Estimated by a model fitted to DFT

Ta₂GaC(0001) on a cubic HfO₂(111) substrate by ML-r2SCAN+rVV10 (remark: this method failed a lab check: work of separation) => interfacial work of separation 1.86 J/m2
Pm-3m NbO(110) on Im-3m Na(110) by ML-r2SCAN+rVV10 => interfacial work of separation 0.81 J/m2
Zr(10-10) on an InAs(110) substrate by ML-r2SCAN+rVV10 (remark: this method failed a lab check: work of separation) => interfacial work of separation 2.69 J/m2
IrO₂(110) on a SnSb₂Te₄(0001) substrate by ML-r2SCAN+rVV10 (remark: this method failed a lab check: work of separation) => interfacial work of separation 0.96 J/m2
GdAlO₃(001) on a cubic ZrO₂(110) substrate by ML-r2SCAN+rVV10 => interfacial work of separation 2.36 J/m2
PdTe(10-10) on a Ta(110) substrate by ML-r2SCAN+rVV10 => interfacial work of separation 3.31 J/m2
Li₂PdO₂(011) on a cubic C(111) substrate by ML-r2SCAN+rVV10 => interfacial work of separation 0.72 J/m2
Cmcm ZrSi(001) on I4/mcm Mo2B(101) by ML-r2SCAN+rVV10 => interfacial work of separation 4.5 J/m2
film of Mg(0001) on B-terminated AlB₂(0001) by ML-r2SCAN+rVV10 (remark: this method has passed no lab check, and failed one on pairs that react) => interfacial work of separation 2.87 J/m2
Ni₅Ge₃(110) on a ZrS₂(0001) substrate by ML-r2SCAN+rVV10 (remark: this method failed a lab check: work of separation) => interfacial work of separation 1.05 J/m2
P-31c Ti3O(0001) on Fm-3m PbSe(111) by ML-r2SCAN+rVV10 (remark: this method failed a lab check: work of separation) => interfacial work of separation 2.8 J/m2
CrB(111) on a SrMg(100) substrate by ML-r2SCAN+rVV10 => interfacial work of separation 2.31 J/m2